According to ML-r2SCAN+rVV10, HgSn9Se18 (R3m) has a bulk modulus of 31.8 GPa.